| compound | theory | remark | result |
|---|---|---|---|
| junction between InAs and InAsP (P fraction 0.8125) on InP(001) | ML-HSE06 + SOC | this method failed a lab check | valence band offset ΔE_v (positive if lower in InAs0.1875P0.8125) 0.47 eV |
| junction between GaAsSb (Sb fraction 0.75) and In0.25Al0.75As0.6875Sb0.3125 on InP(001) | ML-HSE06 + SOC | this method failed a lab check | valence band offset ΔE_v (positive if lower in In0.25Al0.75As0.6875Sb0.3125) 0.66 eV |
| junction between InAs and In0.25Al0.125Ga0.625As0.1875Sb0.8125 on InAs(110) | ML-HSE06 + SOC | this method failed a lab check | valence band offset ΔE_v (positive if lower in In0.25Al0.125Ga0.625As0.1875Sb0.8125) -0.54 eV |
| junction between InAs and In0.0625Ga0.9375P0.0625Sb0.9375 on GaSb(001) | ML-HSE06 + SOC | this method failed a lab check | valence band offset ΔE_v (positive if lower in In0.0625Ga0.9375P0.0625Sb0.9375) -0.55 eV |